formula, symmetry, case, method, remark, result
amorphous hafnium scandium oxynitride (Hf0.66Sc0.34O1.032N0.532), -, -, ML-r2SCAN with HSE06's shift, a learned potential made the glass; this method failed a lab check, estimated Tauc gap 3.54 eV
HfIrZn11, C2/m, -, ML-r²SCAN, -, energy of formation -0.19 eV/atom
In2Ga6SbAs7, Cm, "neutral Ga vacancy, Ga-rich", ML-r²SCAN, -, defect formation energy 2.80 eV
tin, "I4_1/amd, no. 141", isolated Co impurity, ML-r²SCAN, -, heat of solution from its element 1.30 eV